Values estimated by a neural network for materials that may not exist (not simulated directly):

formula  symmetry  system  method  defect formation energy [eV]
BS3Se4Y8  R-3m  neutral S vacancy (VS), under sulfur-rich conditions  ML-r2SCAN meta-GGA  5.07
Mg3N16Zr12  R-3m  neutral Zr vacancy (VZr), under zirconium-rich conditions  ML-r2SCAN meta-GGA  3.36
YNTeO6  C2  neutral Te vacancy, Te-rich  ML-r²SCAN+U+rVV10  5.80
Rb2S4Zn3  Ibam  neutral Zn vacancy (VZn), under zinc-rich conditions  ML-r2SCAN meta-GGA  3.52
Cs2RbAg2GaS4  P21/c  neutral Ag vacancy, Ag-rich  ML-r²SCAN+rVV10  1.09
Au4MgPt3  P21/m  neutral Au vacancy (VAu), under gold-rich conditions  ML-r2SCAN meta-GGA  0.69
BiCa3La4O12  Pm  neutral O vacancy (VO), under oxygen-rich conditions  ML-r2SCAN meta-GGA  -0.10
C3CaO4  C2/c  neutral O vacancy (VO), under oxygen-rich conditions  ML-r²SCAN+rVV10  4.28
C3H9F6P3O2V2  P2221  neutral C vacancy, C-rich  ML-r²SCAN+U+rVV10  0.90
ordered Zn3.5Cd0.5Sn4P7N  I-42d  neutral Zn vacancy (VZn), under zinc-rich conditions  ML-r²SCAN+rVV10  2.80
Ge3SSc5Se3  Cmcm  neutral S vacancy (VS), under sulfur-rich conditions  ML-r2SCAN meta-GGA  4.57
Ag3BiHf8  P4/mmm  neutral Bi vacancy (VBi), under bismuth-rich conditions  ML-r2SCAN meta-GGA  2.27
BeHgSm2Te5  Cc  neutral Te vacancy (VTe), under tellurium-rich conditions  ML-r²SCAN+rVV10  1.41
BaFe2N4Ni2  P2  neutral N vacancy (VN), under nitrogen-rich conditions  ML-r2SCAN meta-GGA  1.13
B2K3O6Sm  Pnma  neutral O vacancy (VO), under oxygen-rich conditions  ML-r2SCAN meta-GGA  6.34
lead hafnate  P4mm  neutral Pb vacancy (VPb), under lead-rich conditions  ML-r2SCAN meta-GGA  4.39